HfMg2GaSn in I4mm | ML-r²SCAN | cohesive energy including spin-orbit coupling 3.25 eV atom⁻¹
orthorhombic Ag<sub>3</sub>MnLa<sub>2</sub> in Pmm2, orthorhombic | ML-r²SCAN | cohesive energy including spin-orbit coupling 3.51 eV atom⁻¹
cubic RbSbF<sub>6</sub> in Ia-3, cubic | ML-r²SCAN | cohesive energy including spin-orbit coupling 3.87 eV atom⁻¹
monoclinic Ir<sub>3</sub>Ca<sub>6</sub>Sb in P2<sub>1</sub>/m, monoclinic | ML-r²SCAN | cohesive energy including spin-orbit coupling 3.95 eV atom⁻¹